{"formula": "La3Pd4Zn4", "sg": "Immm", "xc": "ML-r2SCAN", "ε″ (interband, 0.75 eV)": 58}
{"formula": "tetragonal LaAg₂Zn₄", "sg": "I4/mmm", "xc": "ML-r2SCAN", "ε″ (interband, 0.75 eV)": 36}
{"formula": "rhombohedral La₂PtAgIn₄", "sg": "R-3m", "xc": "ML-r2SCAN", "ε″ (interband, 0.75 eV)": 43}
{"formula": "tetragonal Ir₄Pt₅", "sg": "I4/mmm", "xc": "ML-r2SCAN", "ε″ (interband, 0.75 eV)": 120}
{"formula": "cubic Zr₃FeGa₃", "sg": "I-43d", "xc": "ML-r2SCAN", "ε″ (interband, 0.75 eV)": 46}
{"formula": "cubic Y₄PtZn₁₂", "sg": "Im-3m", "xc": "ML-r2SCAN", "ε″ (interband, 0.75 eV)": 70}
{"formula": "CaPt2Sn", "sg": "Pmma", "xc": "ML-r2SCAN", "ε″ (interband, 0.75 eV)": 42}
{"formula": "Zn7In4ReBi8", "sg": "Pmma", "xc": "ML-r2SCAN", "ε″ (interband, 0.75 eV)": 50}
{"formula": "tetragonal Rh₅Pt", "sg": "P4/mmm", "xc": "ML-r2SCAN", "ε″ (interband, 0.75 eV)": 76}
{"formula": "hexagonal YPd₆Si₄", "sg": "P-6m2", "xc": "ML-r2SCAN", "ε″ (interband, 0.75 eV)": 47}
{"formula": "monoclinic Nb₈B₂Ge", "sg": "C2/m", "xc": "ML-r2SCAN", "ε″ (interband, 0.75 eV)": 64}
{"formula": "tetragonal Rh₂PdZn₄", "sg": "I4/mmm", "xc": "ML-r2SCAN", "ε″ (interband, 0.75 eV)": 28}
{"formula": "cubic Pb₃InTe₄", "sg": "Pm-3m", "xc": "ML-r2SCAN", "ε″ (interband, 0.75 eV)": 6}
{"formula": "tetragonal PdGa₅", "sg": "I4/mcm", "xc": "ML-r2SCAN", "ε″ (interband, 0.75 eV)": 54}
{"formula": "rhombohedral BaCa₂Ag₂Sn₂", "sg": "R-3m", "xc": "ML-r2SCAN", "ε″ (interband, 0.75 eV)": 1.9}
{"formula": "cubic ZrMgCuAl", "sg": "F-43m", "xc": "ML-r2SCAN", "ε″ (interband, 0.75 eV)": 42}
{"formula": "Zr2CuAs2", "sg": "Cmm2", "xc": "ML-r2SCAN", "ε″ (interband, 0.75 eV)": 28}
{"formula": "tetragonal La₂Pt₄ZnP₃", "sg": "P-4m2", "xc": "ML-r2SCAN", "ε″ (interband, 0.75 eV)": 30}
{"formula": "Hf2Rh3In2", "sg": "R-3m", "xc": "ML-r2SCAN", "ε″ (interband, 0.75 eV)": 25}
{"formula": "HfRhAl", "sg": "Imma", "xc": "ML-r2SCAN", "ε″ (interband, 0.75 eV)": 48}
{"formula": "orthorhombic CaZn₇Ge₅", "sg": "Imm2", "xc": "ML-r2SCAN", "ε″ (interband, 0.75 eV)": 75}
{"formula": "triclinic ZnInS", "sg": "P-1", "xc": "ML-r2SCAN", "ε″ (interband, 0.75 eV)": 6}
{"formula": "orthorhombic HfCrGa₃", "sg": "Cmcm", "xc": "ML-r2SCAN", "ε″ (interband, 0.75 eV)": 36}
{"formula": "tetragonal Hf₄SiBi", "sg": "I422", "xc": "ML-r2SCAN", "ε″ (interband, 0.75 eV)": 31}
{"formula": "rhombohedral Sc₄Ag₃La", "sg": "R-3m", "xc": "ML-r2SCAN", "ε″ (interband, 0.75 eV)": 41}
{"formula": "Y3ZnAu2In3", "sg": "P-62m", "xc": "ML-r2SCAN", "ε″ (interband, 0.75 eV)": 36}
{"formula": "tetragonal ZrNiGe₂", "sg": "P4/nmm", "xc": "ML-r2SCAN", "ε″ (interband, 0.75 eV)": 51}
{"formula": "cubic Zr₆GaSn", "sg": "Pm-3", "xc": "ML-r2SCAN", "ε″ (interband, 0.75 eV)": 61}
{"formula": "monoclinic Sr₆Tl₁₀Si₂Bi₄Rh", "sg": "P2/m", "xc": "ML-r2SCAN", "ε″ (interband, 0.75 eV)": 43}
{"formula": "Ti₃AuC₂ MAX phase", "xc": "ML-r2SCAN", "ε″ (interband, 0.75 eV)": 46}
{"formula": "orthorhombic Ir₆ZnGa₅", "sg": "Immm", "xc": "ML-r2SCAN", "ε″ (interband, 0.75 eV)": 16}
{"formula": "monoclinic SrNiAs", "sg": "C2/m", "xc": "ML-r2SCAN", "ε″ (interband, 0.75 eV)": 12}